A fitted model's guesses for possibly hypothetical materials (not simulated directly):

melt-quenched amorphous SiCN (atomic ratio Si:C:N = 40:42:18, density 2.122 g/cm³)
functional: ML-r2SCAN+rVV10
remark: a learned potential made the glass
formation energy: 0.13 eV/atom

Cmcm CrB(010) covered by Fm-3m TbAs(100)
functional: ML-r2SCAN+rVV10
remark: this method failed a lab check
work of separation: 2.61 J/m²

cesium molybdenum fluoride (Cs2MoF6) (P-3m1, trigonal)
functional: ML-r2SCAN+U
hole mass: 28.2 m_e

calcium aluminum bismuth oxide (Ca2AlBiO5) (Ima2, orthorhombic), at 300 K
functional: ML-r2SCAN+U
isotopically pure lattice thermal conductivity: 2.31 W/(m K)

Pm-3m Ni3Si(111) covered by R3m InSe(0001)
functional: ML-r2SCAN+rVV10
remark: this method failed a lab check
work of separation: 0.93 J/m²

P-3m1 Pr2O3(0001)/C2/c GdNbO4(010) interface
functional: ML-r2SCAN+rVV10 with HSE06 band edges
remark: 4f levels left out
valence offset (film less substrate): 1.05 eV

LaMg3Bi3 intermetallic (R-3, rhombohedral), Al_Mg, in the growth that favours it most
functional: ML-r2SCAN+rVV10 with HSE06 band edges
remark: further charges may be stable
formation energy with Fermi level in mid gap: 0.62 eV

InxGa1−xSb (x = 0.3125)/In0.5Al0.5As0.875P0.125, (001) orientation, at the in-plane lattice constant of GaAs
functional: ML-HSE06 + spin-orbit coupling
remark: this method failed a lab check
electron barrier from the first layer into the second: 0.19 eV

rubidium aluminum sulfide (RbAlS2) (Fddd, orthorhombic)
functional: ML-r2SCAN+rVV10
electron effective mass: 0.34 electron masses

indium praseodymium iodide (InPrI4) (P2/c, monoclinic)
functional: ML-DFT-r2SCAN
formation energy: -1.26 eV per atom

Si0.6875Ge0.1875Sn0.125/Si1−xGex (x = 0.15625), (001) orientation, at the in-plane lattice constant of Si0.375Ge0.625
functional: ML-HSE06 + spin-orbit coupling
remark: this method failed a lab check
hole barrier from the first layer into the second: 0.24 eV

Fm-3m VH2(111) on R-3m RbLuO2(10-11)
functional: ML-r2SCAN+rVV10 with HSE06 band edges
remark: this method failed a lab check
electron barrier: 2.42 eV

rubidium sodium tin sulfide (RbNa3Sn4S6) (P2_1, monoclinic), (21-1) surface plane
functional: ML-r2SCAN+rVV10
surface energy: 0.39 J/m²

Ru2ThGeC(112) (Cmcm, orthorhombic)
functional: ML-r2SCAN+rVV10
work function: 3.93 eV

hafnium titanium germanide (Hf2Ti3Ge4) (Pnma, orthorhombic), single Ge ↔ Hf site swap, charge: 0
functional: ML-DFT-r2SCAN
energy to exchange two nearby atoms: 4.13 eV

rubidium cerium vanadium oxide (RbCeVO5) (C2/c, monoclinic)
functional: ML-DFT-r2SCAN
electron effective mass: 35 electron masses